# Machine-learning estimates for materials that may not exist

formula, symmetry, case, functional, remark, (0/−1) CTL above the VBM [eV]
full-Heusler Fe2TiSi, -, chromium atom occupying a silicon lattice site, ML-r2SCAN with HSE06 band edges, further charges may be stable, 0.68
CuBS2, I-42d, S on B's site, ML-HSE06, further charges may be stable, 1.24
Ba4LiAuO6, Cmcm, native oxygen interstitial, ML-r2SCAN with HSE06 band edges, further charges may be stable, 1.64
MoSeS, P-6m2, selenium-on-molybdenum antisite, ML-r2SCAN+rVV10 with HSE06 band edges, further charges may be stable, 0.81
Ca3BN3, P4/mmm, Li on Ca's site, ML-r2SCAN with HSE06 band edges, further charges may be stable, 0.15
ordered AgGa0.5Al0.5O2, P-3m1, silver-on-gallium antisite, ML-r2SCAN with HSE06 band edges, further charges may be stable, 1.84
CsEuO2, P63/mmc, native oxygen interstitial, ML-HSE06, further charges may be stable, 1.83
AlAsS4, I-4, arsenic-on-aluminum antisite, ML-r2SCAN+rVV10 with HSE06 band edges, further charges may be stable, 2.45
Nb3SBr7, P3m1, oxygen atom occupying a bromine lattice site, ML-HSE06, further charges may be stable, 1.22
TbTiTaN4, Pbca, nitrogen-on-tantalum antisite, ML-r2SCAN with HSE06 band edges, further charges may be stable; 4f levels left out, 1.00
ordered ZnS0.25Se0.75, C2/m, nitrogen atom occupying a sulfur lattice site, ML-HSE06, further charges may be stable, 0.06
TeO2, P41212, titanium atom occupying a tellurium lattice site, ML-r2SCAN with HSE06 band edges, further charges may be stable, 2.91